Estimates for ideal, clean interfaces

osmium(10-10)/Sr<sub>2</sub>Sn(001) by ML-estimated r2SCAN+rVV10 (remark: this method failed a lab check: work of separation) → ideal work of separation (W<sub>sep</sub>) 2.53 J m⁻²
Ca<sub>3</sub>Ti<sub>2</sub>O<sub>7</sub>(100)/potassium magnesium hydride (100) by ML-estimated r2SCAN+rVV10 → ideal work of separation (W<sub>sep</sub>) 0.47 J m⁻²
Fm-3m Co(110) on Fm-3m RbCl(100) by ML-estimated r2SCAN+rVV10 (remark: this method failed a lab check: work of separation) → ideal work of separation (W<sub>sep</sub>) 0.42 J m⁻²
beryllium selenide (100)/4H silicon carbide (11-20) by ML-estimated r2SCAN+rVV10 → ideal work of separation (W<sub>sep</sub>) 1.84 J m⁻²
vanadium(110)/strontium molybdate (112) by ML-estimated r2SCAN+rVV10 (remark: this method failed a lab check: work of separation) → ideal work of separation (W<sub>sep</sub>) 2.6 J m⁻²
Pm-3m FeNi3(111) on F-43m BN(111)B by ML-estimated r2SCAN+rVV10 (remark: this method failed a lab check: work of separation) → ideal work of separation (W<sub>sep</sub>) 3.07 J m⁻²
silicon carbide (100) (F-43m)/potassium chloride (110) by ML-estimated r2SCAN+rVV10 → ideal work of separation (W<sub>sep</sub>) 0.6 J m⁻²
scandium dodecaboride (110)/TmTl(110) by ML-estimated r2SCAN+rVV10 → ideal work of separation (W<sub>sep</sub>) 3.15 J m⁻²
Aem2 Ta3S2(010) on R-3c LaAlO3(11-20) by ML-estimated r2SCAN+rVV10 (remark: this method failed a lab check: work of separation) → ideal work of separation (W<sub>sep</sub>) 1.26 J m⁻²
V<sub>3</sub>Sb(110)/strontium cyanamide (01-12) by ML-estimated r2SCAN+rVV10 (remark: this method failed a lab check: work of separation) → ideal work of separation (W<sub>sep</sub>) 1.85 J m⁻²
Ce(111) on TiO2(110) (rutile structure) by ML-estimated r2SCAN+rVV10 (remark: this method failed a lab check: a work of adhesion's change between two substrates) → separation work 2.78 J m⁻²
I4/mmm TiAl3(001) on F-43m ZnS(100) by ML-estimated r2SCAN+rVV10 (remark: this method failed a lab check: work of separation) → ideal work of separation (W<sub>sep</sub>) 2.11 J m⁻²